Estimates, from a fitted model

# ML-estimated formation enthalpy [eV/atom]; ML-estimated mean atomic volume [Å³]; ML-estimated room-temperature thermal conductivity [W/m·K]; ML-estimated rigidity modulus [GPa]; ML-estimated tensile modulus [GPa]
PbRb2Br6: -1.3, 34.8, 0.448, 6.1, 15.4
GdCa2AsO2: -2.8, 18.53, 2.49, 52, 124
SnK2I6: -1.0, 41.7, 0.480, 4.73, 12.3
Cd2H5 (C2/c): 0.21, 12.52, 2.07, 11.1, 28.5
Co2PdO5: -1.0, 10.13, 10.2, 74, 196
Be0.02Bi2Fe0.08Se3: -0.30, 28.1, 0.75, 17.7, 44.4
PdBe5: -0.32, 8.96, 52, 109, 263
Li4SiTe4: -0.8, 26.6, 1.38, 9.6, 24.7